Learned estimates of DFT results for materials that may not exist (not first-principles results):

At the ML-r2SCAN level, YCoRh$_2$ [Cmcm, orthorhombic] shows a cohesive energy of the solid of 5.37 eV per atom.
According to ML-r2SCAN+rVV10, ordered MgTe$_{0.75}$S$_{0.25}$ [P4/mmm, tetragonal] has a cohesive energy of the solid of 3.34 eV per atom.
According to ML-r2SCAN, Sc$_2$Ga$_2$PO$_7$ [P$\bar{1}$, triclinic] has a cohesive energy of the solid of 5.81 eV per atom.
At the ML-r2SCAN level, rhombohedral O3 Sc1 Te1 [R3c] shows a cohesive energy of the solid of 5.24 eV per atom.
At the ML-r2SCAN+rVV10 level, LaTl2H2AuCl6 [P1] shows a cohesive energy of the solid of 3.46 eV per atom.
According to ML-r2SCAN, Al$_8$Zn$_2$Ga$_3$Ni$_2$Os$_2$ [Cm, monoclinic] has a cohesive energy of the solid of 4.15 eV per atom.
At the ML-r2SCAN level, monoclinic Al1 B1 Ce1 O5 [P2₁/c] shows a cohesive energy of the solid of 6.73 eV per atom.
At the ML-r2SCAN level, Ca6N3HBr2 [P-3m1] shows a cohesive energy of the solid of 4.04 eV per atom.
At the ML-r2SCAN+rVV10 level, LiTl$_2$AgSe$_2$ [Ibam, orthorhombic] shows a cohesive energy of the solid of 3.07 eV per atom.
According to ML-r2SCAN+rVV10, HfSb$_2$Se$_7$ [P2, monoclinic] has a cohesive energy of the solid of 3.70 eV per atom.
According to ML-r2SCAN+rVV10, AuSe2S4Cl2 [P21] has a cohesive energy of the solid of 2.82 eV per atom.
According to ML-r2SCAN, CrAl$_3$ [P6$_2$22, hexagonal] has a cohesive energy of the solid of 3.67 eV per atom.
According to ML-r2SCAN, MgAg$_3$Al$_2$ [P6$_3$/mmc, hexagonal] has a cohesive energy of the solid of 2.97 eV per atom.
At the ML-r2SCAN+rVV10 level, CrB$_3$O$_3$H$_6$S$_6$ [R$\bar{3}$, rhombohedral] shows a cohesive energy of the solid of 4.21 eV per atom.
According to ML-r2SCAN, Sr$_3$Pd$_3$Ga [C2/m, monoclinic] has a cohesive energy of the solid of 3.56 eV per atom.
At the ML-r2SCAN level, Bi8HfF6 [I4mm] shows a cohesive energy of the solid of 3.68 eV per atom.